Estimated by a model fitted to DFT

Compound	Functional	Remark	Result
Pnma Pt2Ge3(100)/I41/a BaAu2O4(100) interface	ML-r2SCAN+rVV10	this method failed a lab check: work of separation	ideal work of separation (W_sep) 2.82 J/m²
Pm-3m YMg(110) on C2/m Pt3Si(110)	ML-r2SCAN+rVV10	-	ideal work of separation (W_sep) 3.78 J/m²
Pnma PdSi(111)/Pnnm Pd2B(110) interface	ML-r2SCAN+rVV10	-	ideal work of separation (W_sep) 2.59 J/m²
Fm-3m Ag(100) on Pnnm RuSb2(101)	ML-r2SCAN+rVV10	this method failed a lab check: work of separation	ideal work of separation (W_sep) 1.86 J/m²
P-3m1 SrMg2N2(0001)/Fm-3m SnF3(100) interface	ML-r2SCAN+rVV10	-	ideal work of separation (W_sep) 1.15 J/m²
Cmcm SrSn(010)/P63/mmc AlTi4N3(0001) interface	ML-r2SCAN+rVV10	-	ideal work of separation (W_sep) 1.83 J/m²
P63/mmc VP(10-10) on P42/mnm TaO2(110)	ML-r2SCAN+rVV10	-	ideal work of separation (W_sep) 1.37 J/m²
HfO2(210) (polar orthorhombic hafnia structure)/Cr(110) interface	ML-r2SCAN+rVV10	this method failed a lab check: a work of adhesion's change between two substrates	separation work 1.74 J/m²
P-3m1 MgBe2N2(0001)/P3121 BaZnO2(0001) interface	ML-r2SCAN+rVV10	-	ideal work of separation (W_sep) 0.76 J/m²
Pm-3m YPd3(111)/Fm-3m TbAs(100) interface	ML-r2SCAN+rVV10	-	ideal work of separation (W_sep) 2.07 J/m²
P42/mnm CoGa3(001)/P-3m1 Mg3Sb2(10-11) interface	ML-r2SCAN+rVV10	this method failed a lab check: work of separation	ideal work of separation (W_sep) 1.31 J/m²
Cmcm Pd3Te2(110)/F-43m GaAs(111)A interface	ML-r2SCAN+rVV10	this method failed a lab check: work of separation	ideal work of separation (W_sep) 1.62 J/m²
P4132 Nb3Al2C(110)/P63/mmc Co(10-10) interface	ML-r2SCAN+rVV10	-	ideal work of separation (W_sep) 3.63 J/m²
Ir(001) on MoO2(−101) (tugarinovite structure)	ML-r2SCAN+rVV10	this method has passed no lab check, and failed one on pairs that react	separation work 2.41 J/m²
Fm-3m Ca(100) on Pm-3m CsPbCl3(100)	ML-r2SCAN+rVV10	this method failed a lab check: work of separation	ideal work of separation (W_sep) 0.92 J/m²
Fm-3m PtIn2(111)/P42/mnm MgF2(100) interface	ML-r2SCAN+rVV10	this method failed a lab check: work of separation	ideal work of separation (W_sep) 0.28 J/m²
Ia-3 Lu2O3(110) on F-43m BeSe(110)	ML-r2SCAN+rVV10	-	ideal work of separation (W_sep) 1.89 J/m²
Cmcm Pd3Te2(110)/Fm-3m Rh2P(111) interface	ML-r2SCAN+rVV10	-	ideal work of separation (W_sep) 2.2 J/m²
I4/mmm TiH2(101)/P63/mmc Ta3AlC2(0001) interface	ML-r2SCAN+rVV10	-	ideal work of separation (W_sep) 4.29 J/m²
Pnma SrZnO2(100) on R-3m Al4C3(0001)	ML-r2SCAN+rVV10	-	ideal work of separation (W_sep) 1.15 J/m²
Pm-3m HoTl(111)/P6/mmm TaB2(10-11) interface	ML-r2SCAN+rVV10	-	ideal work of separation (W_sep) 2.38 J/m²
P42/mnm Ti2N(110)/R-3m Pt2Te3(0001) interface	ML-r2SCAN+rVV10	-	ideal work of separation (W_sep) 2.49 J/m²
P63/mcm Zr5Al3C(10-11)/R-3m RbTbSe2(10-14) interface	ML-r2SCAN+rVV10	this method failed a lab check: work of separation	ideal work of separation (W_sep) 1.32 J/m²
P63/mmc Pt2Si3(0001) on I4/mmm In(001)	ML-r2SCAN+rVV10	-	ideal work of separation (W_sep) 1.92 J/m²
Fm-3m LaS(100)/P4/nmm NdOCl(001) interface	ML-r2SCAN+rVV10	this method failed a lab check: work of separation	ideal work of separation (W_sep) 0.94 J/m²
P4/mmm FeNi(001)/Cmcm ScSi(111) interface	ML-r2SCAN+rVV10	-	ideal work of separation (W_sep) 3.12 J/m²
R-3m KSmS2(0001)/R-3m KTbS2(0001) interface	ML-r2SCAN+rVV10	-	ideal work of separation (W_sep) 1.23 J/m²
P63/mmc Os(0001)/P-3m1 Ge2As2Te5(0001) interface	ML-r2SCAN+rVV10	this method failed a lab check: work of separation	ideal work of separation (W_sep) 1.88 J/m²
Fd-3m LaPt2(110)/F-43m CuCl(110) interface	ML-r2SCAN+rVV10	this method failed a lab check: work of separation	ideal work of separation (W_sep) 1.92 J/m²
P63/mmc V2AlC(0001)/P4/nmm TaMoN(001) interface	ML-r2SCAN+rVV10	-	ideal work of separation (W_sep) 3.21 J/m²
Pm-3m AuZn(110)/Fd-3m LaNi2(110) interface	ML-r2SCAN+rVV10	-	ideal work of separation (W_sep) 2.89 J/m²
C2/m TaSb2(10-1)/I4/mmm Hf3Te2(001) interface	ML-r2SCAN+rVV10	-	ideal work of separation (W_sep) 0.4 J/m²